Surrogate-model predictions

crystal, space group, case, theory, result
SnO2, P42/mnm, "mobile interstitial As in charge state +1, rutile", estimated r2SCAN, energy barrier for diffusion (excluding formation) 0.75 eV
rhombohedral LiTaO3, -, "interstitial B atom, q = +1", ML-HSE06, migration barrier 1.16 eV